Formula  Symmetry  Functional  Static permittivity
Tl5BiSe4  C2/m, No. 12  ML-r2SCAN and r2SCAN+rVV10  54.7
Ba2SiTe2Se2  P21/m  ML-r2SCAN and r2SCAN+rVV10  11.5
Ba2BiNbO6  C2/m, No. 12  ML-r²SCAN  95
LaAlGe2O7  P-1, No. 2  ML-r²SCAN  12.8
H31C21N7O11  Cc  ML-r²SCAN  4.44
Pt2TiO6  Pnnm, No. 58  ML-r²SCAN  25.6
Zr3Ni4Sb2As2  I-42m, No. 121  ML-r²SCAN  21.7
In3AsS3  Pbam, No. 55  ML-HSEsol  11.8
LiFeWO4Cl  P2_1/m, No. 11  ML-r2SCAN+U and HSE06  8.6
Y2Mn5Bi3Br12Cl18  Pc, No. 7  ML-r2SCAN+U+rVV10 and HSE06  10.3
CaMnTeO6  P-31c, No. 163  ML-r2SCAN and HSE06  10.4
SrMg8Fe2Te9Se4  P1, No. 1  ML-r2SCAN+rVV10 and HSE06  11.0